Formula; Symmetry; System; Method; Remark; Result
Au₃CrSe₈; #166; -; ML-r2SCAN+rVV10; -; incompressibility 36.1 GPa
SnZnO₃; #161; Si dopant on a Sn site (Si(Sn)); ML-HSE06; further charges may be stable; donor level (+/0) above E_v 0.69 eV